Estimates for ideal, clean interfaces

Within ML-estimated r2SCAN+rVV10, Li(110)/B-terminated NbB2(0001) (aluminium diboride type) (remark: this method has passed no lab check, and failed one on pairs that react) is found to have an ideal work of separation (W_sep) of 3.82 J/m².
rhombohedral NiS(02-21) on cubic CoGa(110) was studied in ML-estimated r2SCAN+rVV10, where its separation work equals 1.94 J/m².
Within ML-estimated r2SCAN+rVV10, P-Ti3AlC(111) on rhombohedral Ni3S2(01-12) is found to have a separation work of 3.59 J/m².
Within ML-estimated r2SCAN+rVV10, hexagonal Pt2Si3(10-10) on tetragonal Nb3B2(100) is found to have a separation work of 3.54 J/m².
Within ML-estimated r2SCAN+rVV10, CdI2-type PdTe2(0001) on cubic AlAs(111)B (remark: this method failed a lab check: work of separation) is found to have a separation work of 0.73 J/m².
Within ML-estimated r2SCAN+rVV10, Pnma Cr3C2(001) on P63/mmc NiSb(0001) is found to have a separation work of 3.93 J/m².
tetragonal WSi2(110) on pyrite CoS2(100) was studied in ML-estimated r2SCAN+rVV10, where its separation work equals 2.1 J/m².
Within ML-estimated r2SCAN+rVV10, tetragonal Pd4Se(001) on orthorhombic Ba2ZnBi2(010) (remark: this method failed a lab check: work of separation) is found to have a separation work of 2.09 J/m².
rhombohedral Bi4Se3(0001) on body-centered cubic Nb(110) was studied in ML-estimated r2SCAN+rVV10, where its separation work equals 2.92 J/m².
I4/mcm V5Si3(100) on Fm-3m NaBr(100) was studied in ML-estimated r2SCAN+rVV10 (remark: this method failed a lab check: work of separation), where its separation work equals 0.68 J/m².
Within ML-estimated r2SCAN+rVV10, hexagonal Ru(0001) on hexagonal CaP(10-10) (remark: this method failed a lab check: work of separation) is found to have a separation work of 2.77 J/m².
B2 SmRh(110) on cubic YB6(110) was studied in ML-estimated r2SCAN+rVV10, where its separation work equals 3.1 J/m².
cubic V3Sb(111) on orthorhombic TiGe2(010) was studied in ML-estimated r2SCAN+rVV10, where its separation work equals 3.29 J/m².
hexagonal MnTe(10-10) on monoclinic TaON(11-1) was studied in ML-estimated r2SCAN+rVV10, where its separation work equals 0.48 J/m².
Within ML-estimated r2SCAN+rVV10, trigonal Er2O2Se(0001) on rhombohedral RbPrSe2(10-11) is found to have a separation work of 0.54 J/m².
Within ML-estimated r2SCAN+rVV10, I-4 Ni3P(110) on P4mm PbTiO3(100) (remark: this method failed a lab check: work of separation) is found to have a separation work of 1.23 J/m².
Within ML-estimated r2SCAN+rVV10, Zn(0001)/TaSi2(11−21) (C40 type) (remark: this method has passed no lab check, and failed one on pairs that react) is found to have an ideal work of separation (W_sep) of 2.16 J/m².
Fm-3m Ca(110) on Pm-3m MgAg(110) was studied in ML-estimated r2SCAN+rVV10, where its separation work equals 1.35 J/m².
Within ML-estimated r2SCAN+rVV10, hexagonal BN(0001) on trigonal GaPO4(10-10) is found to have a separation work of 0.25 J/m².
orthorhombic V3B4(112) on B1 LaBi(100) was studied in ML-estimated r2SCAN+rVV10, where its separation work equals 1.73 J/m².
Within ML-estimated r2SCAN+rVV10, cubic Fe3O4(100) on hexagonal NiAs(10-10) is found to have a separation work of 1.34 J/m².
R-3m PdCoO2(01-12) on Im-3m Mo(110) was studied in ML-estimated r2SCAN+rVV10, where its separation work equals 3.81 J/m².
Within ML-estimated r2SCAN+rVV10, tetragonal Nb5Si3(100) on face-centered cubic Au(111) is found to have a separation work of 3.48 J/m².
Within ML-estimated r2SCAN+rVV10, orthorhombic IrGe(001) on cubic Si(100) (remark: this method failed a lab check: work of separation) is found to have a separation work of 2.56 J/m².
In(101)/W2B(101) (CuAl2 type) was studied in ML-estimated r2SCAN+rVV10 (remark: this method has passed no lab check, and failed one on pairs that react), where its ideal work of separation (W_sep) equals 2.84 J/m².
Within ML-estimated r2SCAN+rVV10, hexagonal Co(0001) on orthorhombic PbBi2S4(001) (remark: this method failed a lab check: work of separation) is found to have a separation work of 1.88 J/m².
antifluorite Ir2P(110) on rhombohedral SnSb2Te4(0001) was studied in ML-estimated r2SCAN+rVV10 (remark: this method failed a lab check: work of separation), where its separation work equals 1.22 J/m².
Within ML-estimated r2SCAN+rVV10, Fm-3m NbN(100) on R-3m NaYS2(10-11) (remark: this method failed a lab check: work of separation) is found to have a separation work of 0.61 J/m².
Within ML-estimated r2SCAN+rVV10, tetragonal Mo3B2(110) on monoclinic HfTe3(001) is found to have a separation work of 1.97 J/m².
Within ML-estimated r2SCAN+rVV10, Pm-3m LaZn(111) on P6322 Ni3N(0001) is found to have a separation work of 3.19 J/m².
Cmcm CaAg(001) on Fm-3m BaF2(111) was studied in ML-estimated r2SCAN+rVV10 (remark: this method failed a lab check: work of separation), where its separation work equals 0.69 J/m².
Within ML-estimated r2SCAN+rVV10, tetragonal Ti5Si4(101) on orthorhombic Ag2BaSnS4(001) (remark: this method failed a lab check: work of separation) is found to have a separation work of 2.3 J/m².